# Values estimated by a neural network for known or invented materials (not simulated directly)

## I4/mmm ZrAl3(001) on R-3m KBiS2(10-14)
ML-r²SCAN+rVV10 with HSE06 band edges results
remark: this method failed a lab check
n-type SBH: -0.17 eV

## Pm-3m RuAl(110) on P-3m1 Ge2As2Te5(0001)
ML-r²SCAN+rVV10 with HSE06 band edges results
remark: this method failed a lab check
n-type SBH: 0.09 eV

## Pm-3m SrTl(110) on Pnma Sr2Sn(001)
ML-r²SCAN+rVV10 with HSE06 band edges results
remark: this method failed a lab check
n-type SBH: 0.37 eV

## HoRh(110) [Pm-3m] deposited on NaH(100) [Fm-3m]
ML-r²SCAN+rVV10 with HSE06 band edges results
remark: this method failed a lab check; 4f levels left out
n-type SBH: 1.18 eV

## Fd-3m ZrMo2(110) on Fm-3m HgF2(110)
ML-r²SCAN+rVV10 with HSE06 band edges results
remark: this method failed a lab check
n-type SBH: -0.24 eV

## Nb(110) [Im-3m] deposited on CsBr(110) [Pm-3m]
ML-r²SCAN+rVV10 with HSE06 band edges results
remark: this method failed a lab check
n-type SBH: 1.36 eV

## Ti(10-10) [P6_3/mmc] deposited on AgInO2(01-12) [R-3m]
ML-r²SCAN+rVV10 with HSE06 band edges results
remark: this method failed a lab check
n-type SBH: -0.30 eV

## W5Si3(101) [I4/mcm] deposited on ZrO2(11-1) [P2_1/c]
ML-r²SCAN+rVV10 with HSE06 band edges results
remark: this method failed a lab check
n-type SBH: 1.34 eV

## ErMg(100) [Pm-3m] deposited on CeO2(111) [Fm-3m]
ML-r²SCAN+rVV10 with HSE06 band edges results
remark: this method failed a lab check; 4f levels left out
n-type SBH: 0.70 eV

## FeAl6(001) [Cmcm] deposited on CaCO3(10-11) [R-3c]
ML-r²SCAN+rVV10 with HSE06 band edges results
remark: this method failed a lab check
n-type SBH: 2.38 eV

## YSi2(001) [I4_1/amd] deposited on CaZrO3(010) [Pnma], lattice match 2
ML-r²SCAN+rVV10 with HSE06 band edges results
remark: this method failed a lab check
n-type SBH: 1.68 eV

## Na(100) [Im-3m] deposited on La2Si2O7(001) [P2_1/c]
ML-r²SCAN+rVV10 with HSE06 band edges results
remark: this method failed a lab check
n-type SBH: 1.64 eV

## Pnma HfSi(110) on Pmn21 Cu2ZnSiS4(110)
ML-r²SCAN+rVV10 with HSE06 band edges results
remark: this method failed a lab check
n-type SBH: 1.51 eV

## PdTe(0001) [P6_3/mmc] deposited on BAs(110) [F-43m]
ML-r²SCAN+rVV10 with HSE06 band edges results
remark: this method failed a lab check
n-type SBH: 1.47 eV

## P63/mmc Hf(10-10) on F-43m ZnS(110)
ML-r²SCAN+rVV10 with HSE06 band edges results
remark: this method failed a lab check
n-type SBH: 0.98 eV

## Pnma Ru2Si(100) on Fm-3m SrO(100)
ML-r²SCAN+rVV10 with HSE06 band edges results
remark: this method failed a lab check
n-type SBH: 1.69 eV

## AuSn4(110) [Ccce] deposited on Na3OCl(100) [Pm-3m]
ML-r²SCAN+rVV10 with HSE06 band edges results
remark: this method failed a lab check
n-type SBH: 0.75 eV

## NdMg2(100) [Fd-3m] deposited on Al2O3(01-12) [R-3c]
ML-r²SCAN+rVV10 with HSE06 band edges results
remark: this method failed a lab check; 4f levels left out
n-type SBH: 3.08 eV

## Pnma IrGe(001) on I4/mmm K2UO4(001)
ML-r²SCAN+rVV10 with HSE06 band edges results
remark: this method failed a lab check
n-type SBH: 0.76 eV

## Cu(110) [Fm-3m] deposited on GeTe(11-20) [R3m]
ML-r²SCAN+rVV10 with HSE06 band edges results
remark: this method failed a lab check
n-type SBH: 0.56 eV

## P63/mmc V2GaC(10-10) on I-43d Bi4Ge3O12(110)
ML-r²SCAN+rVV10 with HSE06 band edges results
remark: this method failed a lab check
n-type SBH: 1.63 eV

## YSi2(10-11) [P6/mmm] deposited on ZnSiO3(010) [C2/c]
ML-r²SCAN+rVV10 with HSE06 band edges results
remark: this method failed a lab check
n-type SBH: 1.40 eV

## Ti2AlN(0001) [P6_3/mmc] deposited on BiVO4(11-1) [C2/c]
ML-r²SCAN+rVV10 with HSE06 band edges results
remark: this method failed a lab check
n-type SBH: 0.27 eV

## Ru(10-11) [P6_3/mmc] deposited on ZrGeTe4(010) [Cmc2_1]
ML-r²SCAN+rVV10 with HSE06 band edges results
remark: this method failed a lab check
n-type SBH: 0.28 eV